Estimated by a model fitted to DFT

Task: estimate the ML-estimated r2SCAN+rVV10 result for Fm-3m Au(111) on I-42d SiO2(101) (remark: this method failed a lab check: work of separation).
Answer: work of interfacial separation 1.51 J/m^2